{"formula": "anhydrous magnesium oxalate (MgC2O4)", "sg": "P21/c", "xc": "ML-HSE06", "electronic permittivity": 2.57}
{"formula": "AuIn2SiU3", "sg": "Imm2", "xc": "ML-r2SCAN", "formation energy [eV per atom]": -0.32}
{"formula": "(001) Au3CoSc4 surface", "sg": "P4/mmm", "xc": "ML-r2SCAN", "work function [eV]": 4.21}
{"formula": "AuBi2Rh2", "sg": "P-1", "xc": "ML-r2SCAN", "plasma frequency [eV]": 3.37}
{"formula": "monolayer PtTe2/Co(10-10) interface", "xc": "ML-r2SCAN+rVV10 with HSE06 band edges", "remark": "this method failed a lab check", "electron barrier [eV]": 0.95}
{"formula": "Ba2LiGe2O7", "sg": "C2/m", "xc": "ML-HSE06", "electronic permittivity": 2.84}
{"formula": "Ag6Ba3Bi4S12", "sg": "R3", "case": "F at the S position", "xc": "ML-HSE06", "remark": "further charges may be stable", "transition level above valence band (0/-1) [eV]": 1.28}
{"formula": "(11-20) As3TeTh3 surface", "sg": "R3c", "xc": "ML-r2SCAN", "work function [eV]": 3.74}
{"formula": "a-Ti0.5Zr0.5O1.71N0.19/InGaSb2", "xc": "ML-r2SCAN with hybrid band edges", "remark": "a learned potential made the glass; this method failed a lab check", "electron barrier [eV]": 1.59}
{"formula": "(104) HfPt9Sc2 surface", "sg": "P4/mmm", "xc": "ML-r2SCAN", "surface energy [J/m²]": 2.08}
{"formula": "(10-10) BaPTi2 surface", "sg": "P63/mmc", "xc": "ML-r2SCAN", "work function [eV]": 2.64}
{"formula": "In0.5Al0.3125Ga0.1875As/AlSb heterostructure, coherently strained to (001)-oriented AlP0.375Sb0.625", "xc": "ML-HSE06 with spin–orbit coupling", "remark": "this method failed a lab check", "hole barrier from the first layer into the second [eV]": -0.58}
{"formula": "Ga2HgSe2", "sg": "R-3m", "xc": "ML-HSE06+D3", "formation energy [eV per atom]": -0.49}
{"formula": "crystalline Ti3HfC4 on an a-ZrO2 substrate, with 7 interfacial O atoms per nm²", "xc": "ML-r2SCAN", "remark": "a learned potential made the glass", "unrelaxed work of separation [J/m²]": 3.52}
{"formula": "Sr2SnO4", "sg": "I4/mmm", "case": "interstitial Sr", "xc": "ML-HSE06", "remark": "further charges may be stable", "transition level above valence band (+1/0) [eV]": 4.56}
{"formula": "crystalline MoNi on an a-ZrO2 substrate, with 7 interfacial O atoms per nm²", "xc": "ML-r2SCAN", "remark": "a learned potential made the glass", "unrelaxed work of separation [J/m²]": 2.64}
{"formula": "a-Ga0.9Y0.1O1.5/Si", "xc": "ML-r2SCAN with hybrid band edges", "remark": "a learned potential made the glass; this method failed a lab check", "electron barrier [eV]": -0.32}
{"formula": "β-Al0.75In0.5Ga0.75O3/β-Al1.5In0.5O3 on β-Al1.25Ga0.75O3(001)", "xc": "an ML model of a dielectric-dependent hybrid with spin–orbit coupling", "remark": "this method failed a lab check", "electron barrier from the first layer into the second [eV]": 0.85}
{"formula": "BaCa2O3", "sg": "P-3m1", "case": "interstitial Ba", "xc": "ML-r2SCAN with HSE06 band edges", "remark": "further charges may be stable", "transition level above valence band (+1/0) [eV]": 4.04}
{"formula": "Sc8Hf10N21", "sg": "C2/m", "xc": "ML-r2SCAN", "estimated band gap [eV]": 0.00}
{"formula": "bilayer LuAgP2Se6", "xc": "ML-r2SCAN+rVV10", "remark": "this method failed a lab check", "work of separation [J/m²]": 0.256}
{"formula": "amorphous SiO2/HfO2 stack with an oxide layer whose cations are 75% zirconium and 25% neodymium", "xc": "ML-r2SCAN", "remark": "a learned potential made the glass; this method failed a lab check; the HfO2 is largely crystalline", "threshold shift [V]": -0.225}
{"formula": "Fe3ScO6", "sg": "Ia-3", "case": "Ca on Fe's site", "xc": "ML-HSE06", "remark": "further charges may be stable", "transition level above valence band (+1/0) [eV]": 0.29}
{"formula": "melt-quenched amorphous P–Sr–La–O–N (20.5 at.% P, 11.8 at.% Sr, 7.1 at.% La, 34.6 at.% O and 26.1 at.% N)", "xc": "ML-r2SCAN with HSE06's shift", "remark": "a learned potential made the glass; this method failed a lab check", "estimated Tauc gap [eV]": 4.49}
{"formula": "Nb3Au2 on InGaP2(001)", "xc": "ML-r2SCAN", "interface energy [J/m²]": -0.05}
{"formula": "Na3Rb9Te9Ti", "sg": "R3m", "xc": "ML-r2SCAN and r2SCAN+rVV10", "static dielectric constant": 7.4}
{"formula": "B2Fe3GaO12Sc2", "sg": "P-1", "xc": "ML-HSE06", "estimated band gap [eV]": 3.53}
{"formula": "BrMoNdO4", "sg": "P-1", "case": "Mn at the Mo position", "xc": "ML-HSE06", "remark": "further charges may be stable; 4f levels left out", "transition level above valence band (0/-1) [eV]": 0.69}
{"formula": "HfInTi2", "sg": "Fm-3m", "xc": "ML-r2SCAN", "resistivity at 300 K [μΩ cm]": 56}
{"formula": "C4Ga10SiTi8", "sg": "C2/m", "xc": "ML-r2SCAN", "bulk modulus [GPa]": 131}
{"formula": "Sc2FeRh3Si4", "sg": "P-4m2", "xc": "ML-r2SCAN", "formation energy [eV per atom]": -0.89}
{"formula": "a-Ta0.8Si0.2O2.06N0.23/monolayer MoS2", "xc": "ML-r2SCAN with hybrid band edges", "remark": "a learned potential made the glass; this method failed a lab check", "electron barrier [eV]": 1.06}